These calculated values have been blurred a little, so none is exact

According to approximate HSE06, Si substituting for C paired with an O interstitial in 4H-SiC has a binding energy of the complex formed via Si_C(0) + O_i(-2) → Si_C–O_i(-2) of -0.3 eV.
According to approximate HSE06, Ge occupying one Al site as a nearest neighbour of the S_N substitutional defect in wurtzite AlN has a binding energy for all-neutral constituents of 2.66 eV.
At the approximate HSE06 level, La on the Hf sublattice with Mg substituting for Hf as its nearest neighbour in monoclinic HfO2 (remark: the host may rearrange around La_Hf–Mg_Hf(+2); the host may rearrange around La_Hf(+1); the host may rearrange around Mg_Hf(+1)) shows a reaction energy gain for La_Hf(+1) + Mg_Hf(+1) → La_Hf–Mg_Hf(+2) of 0.56 eV.